Surrogate-model predictions

rhombohedral RbTmO₂(101̄4) with an orthorhombic Nb₃B₄(001) overlayer by ML-predicted r2SCAN+rVV10 (remark: this method failed a lab check: work of separation) -> interface separation energy 1.99 J/m²
orthorhombic BaBr₂(001) with a cubic Al(110) overlayer by ML-predicted r2SCAN+rVV10 (remark: this method failed a lab check: work of separation) -> interface separation energy 0.34 J/m²
trigonal SrZn₂As₂(101̄1) with a tetragonal Hf₂Si(101) overlayer by ML-predicted r2SCAN+rVV10 (remark: this method failed a lab check: work of separation) -> interface separation energy 1.6 J/m²
tetragonal CdAs₂(110) with an orthorhombic BaAg₂(121) overlayer by ML-predicted r2SCAN+rVV10 (remark: this method failed a lab check: work of separation) -> interface separation energy 1.37 J/m²
tetragonal Ta₄N₅(100) with a hexagonal Ti₂GaN(0001) overlayer by ML-predicted r2SCAN+rVV10 -> interface separation energy 4.2 J/m²
P63/mmc AuSn(10-10) on Pmmn Cu3Ge(100) by ML-predicted r2SCAN+rVV10 -> interface separation energy 1.57 J/m²
I-43d Cu15Si4(110) on Fm-3m Pt(111) by ML-predicted r2SCAN+rVV10 -> interface separation energy 3.82 J/m²
cubic Au(100) with a cubic NdCd(110) overlayer by ML-predicted r2SCAN+rVV10 -> interface separation energy 2.87 J/m²
cubic GeTe(100) with a cubic Mg₃NF₃(100) overlayer by ML-predicted r2SCAN+rVV10 -> interface separation energy 0.83 J/m²
Pbcm PbO(100) on P-3m1 CaMg2Bi2(0001) by ML-predicted r2SCAN+rVV10 -> interface separation energy 0.37 J/m²
orthorhombic Ag₂BaSnSe₄(010) with an orthorhombic Cu₃Sn(001) overlayer by ML-predicted r2SCAN+rVV10 (remark: this method failed a lab check: work of separation) -> interface separation energy 0.87 J/m²
Fd-3m MgCu2(111) on P-3m1 Sc2C(0001) by ML-predicted r2SCAN+rVV10 -> interface separation energy 3.06 J/m²
Al(111) bonded to diamond-structured C(001) by ML-predicted r2SCAN+rVV10 (remark: this method failed its lab check) -> work of interfacial separation per unit area 2.85 J/m²
cubic ZrRu(111) with a trigonal Ta₂C(0001) overlayer by ML-predicted r2SCAN+rVV10 -> interface separation energy 4.86 J/m²
Cmcm Nb2B3(010) on Pna21 ZnCl2(110) by ML-predicted r2SCAN+rVV10 (remark: this method failed a lab check: work of separation) -> interface separation energy 1.42 J/m²
trigonal BaMg₂Sb₂(0001) with an orthorhombic BaBr₂(001) overlayer by ML-predicted r2SCAN+rVV10 -> interface separation energy 0.7 J/m²
Pmmn RuB2(110) on I4/mmm ZrH2(112) by ML-predicted r2SCAN+rVV10 -> interface separation energy 2.87 J/m²
orthorhombic NiSi(001) with a cubic ThN(111) overlayer by ML-predicted r2SCAN+rVV10 -> interface separation energy 3.34 J/m²
tetragonal HgCdTe₂(100) [zincblende (110)] with a cubic AuZn(110) overlayer by ML-predicted r2SCAN+rVV10 (remark: this method failed a lab check: work of separation) -> interface separation energy 1 J/m²
R-3c Ti2O3(0001) on Fm-3m Pb(110) by ML-predicted r2SCAN+rVV10 -> interface separation energy 1.36 J/m²
cubic CuI(110) with an orthorhombic CuSe₂(010) overlayer by ML-predicted r2SCAN+rVV10 (remark: this method failed a lab check: work of separation) -> interface separation energy 0.37 J/m²
InSe(0001) (P6̄m2) with a monoclinic CoGe(110) overlayer by ML-predicted r2SCAN+rVV10 (remark: this method failed a lab check: work of separation) -> interface separation energy 0.72 J/m²
cubic NbRuSb(100) with a cubic PrMg(100) overlayer by ML-predicted r2SCAN+rVV10 (remark: this method failed a lab check: work of separation) -> interface separation energy 2.56 J/m²
orthorhombic Cr₃C(011) with a tetragonal FePt(001) overlayer by ML-predicted r2SCAN+rVV10 -> interface separation energy 5.21 J/m²
P63mc BeO(10-10) on Amm2 La4O4Se3(100) by ML-predicted r2SCAN+rVV10 -> interface separation energy 0.65 J/m²
Al3Sc(111) on ZrO2(001) (baddeleyite structure) by ML-predicted r2SCAN+rVV10 (remark: this method failed a lab check: a work of adhesion's change between two substrates) -> work of interfacial separation per unit area 1.54 J/m²
cubic Cr₃Si(110) with a hexagonal WC(101̄1) overlayer by ML-predicted r2SCAN+rVV10 -> interface separation energy 5.21 J/m²
P4/mmm PdHg(101) on P-6m2 MoP(10-10) by ML-predicted r2SCAN+rVV10 -> interface separation energy 2.06 J/m²
monoclinic ZnV₂O₆(001) with a cubic Cr(110) overlayer by ML-predicted r2SCAN+rVV10 (remark: this method failed a lab check: work of separation) -> interface separation energy 3.17 J/m²
Sc(0001) bonded to ZrSi(210) by ML-predicted r2SCAN+rVV10 (remark: this method has passed no lab check, and failed one on pairs that react) -> work of interfacial separation per unit area 3.21 J/m²
Pm-3m LaZn(100) on R-3m PtCoO2(01-12) by ML-predicted r2SCAN+rVV10 -> interface separation energy 3.2 J/m²
rhombohedral Bi₂Se₃(0001) with an orthorhombic HfGeTe₄(010) overlayer by ML-predicted r2SCAN+rVV10 -> interface separation energy 0.18 J/m²